ML-r2SCAN+rVV10 gives the monolayer ZrNCl/Ti(10-10) interface a unrelaxed work of separation of 1.37 J/m².
ML-r2SCAN+rVV10 predicts that the monolayer arsenene/Ag(100) interface has a unrelaxed work of separation of 0.82 J/m².
ML-r2SCAN+rVV10 predicts that the monolayer GaTe/ZrC(100) interface has a unrelaxed work of separation of 0.44 J/m².
ML-r2SCAN+rVV10 gives monolayer ZrS2 on Sn(101) a unrelaxed work of separation of 0.47 J/m².
ML-r2SCAN+rVV10 predicts that the monolayer Bi2Te3/Pt3Sn(111) interface has a unrelaxed work of separation of 1.13 J/m².
ML-r2SCAN+rVV10 predicts that the monolayer BiOI/Pd(100) interface has a unrelaxed work of separation of 1.08 J/m².
ML-r2SCAN+rVV10 predicts that the monolayer WSe2/Cr(100) interface has a unrelaxed work of separation of 1.60 J/m².
ML-r2SCAN+rVV10 predicts that monolayer SnS on Cu3Au(111) has a unrelaxed work of separation of 0.95 J/m².
ML-r2SCAN+rVV10 gives the monolayer WSSe (S side down)/HfSiS interface a unrelaxed work of separation of 0.29 J/m².
ML-r2SCAN+rVV10 predicts that monolayer phosphorene on Mo(111) has a unrelaxed work of separation of 5.60 J/m².
ML-r2SCAN+rVV10 gives monolayer SnSe2 on Ag(100) a unrelaxed work of separation of 1.10 J/m².
ML-r2SCAN+rVV10 gives monolayer SnS on Bi(0001) a unrelaxed work of separation of 0.38 J/m².
ML-r2SCAN+rVV10 predicts that the monolayer GeS/Ru(10-10) interface has a unrelaxed work of separation of 3.76 J/m².
ML-r2SCAN+rVV10 gives the monolayer Bi2Te3/Ir(111) interface a unrelaxed work of separation of 1.63 J/m².
ML-r2SCAN+rVV10 gives the monolayer MoSi2N4/NiAl(110) interface a unrelaxed work of separation of 0.33 J/m².
ML-r2SCAN+rVV10 gives the monolayer MoSi2N4/Sb(0001) interface a unrelaxed work of separation of 0.24 J/m².
ML-r2SCAN+rVV10 predicts that the monolayer MoTe2/TaS2 interface has a unrelaxed work of separation of 0.36 J/m².
ML-r2SCAN+rVV10 predicts that the monolayer WS2/In(101) interface has a unrelaxed work of separation of 0.40 J/m².
ML-r2SCAN+rVV10 predicts that the monolayer ZrSe2/Fe(110) interface has a unrelaxed work of separation of 1.62 J/m².
ML-r2SCAN+rVV10 gives monolayer PtS2 on WSi2(110) a unrelaxed work of separation of 1.43 J/m².
ML-r2SCAN+rVV10 gives monolayer MoSi2N4 on TiC(100) a unrelaxed work of separation of 0.39 J/m².
ML-r2SCAN+rVV10 gives the monolayer GaTe/Mg(10-10) interface a unrelaxed work of separation of 0.32 J/m².
ML-r2SCAN+rVV10 gives the monolayer BiOCl/TaC(100) interface a unrelaxed work of separation of 0.48 J/m².
ML-r2SCAN+rVV10 predicts that the monolayer PbI2/Y(0001) interface has a unrelaxed work of separation of 3.15 J/m².
ML-r2SCAN+rVV10 predicts that the monolayer ZrS3/Ag(110) interface has a unrelaxed work of separation of 0.76 J/m².
ML-r2SCAN+rVV10 predicts that the monolayer MoS2/Tl(0001) interface has a unrelaxed work of separation of 0.50 J/m².
ML-r2SCAN+rVV10 gives the monolayer GaS/Ru(11-20) interface a unrelaxed work of separation of 1.66 J/m².
ML-r2SCAN+rVV10 gives the monolayer phosphorene/Pt3Sn(111) interface a unrelaxed work of separation of 2.09 J/m².
ML-r2SCAN+rVV10 predicts that the monolayer SnSe/TiTe2 interface has a unrelaxed work of separation of 0.36 J/m².
ML-r2SCAN+rVV10 predicts that the monolayer WSe2/RuO2(110) interface has a unrelaxed work of separation of 0.42 J/m².
ML-r2SCAN+rVV10 gives the monolayer h-BN/TiC(100) interface a unrelaxed work of separation of 0.40 J/m².
ML-r2SCAN+rVV10 gives the monolayer MoSSe (Se side down)/VTe2 interface a unrelaxed work of separation of 0.30 J/m².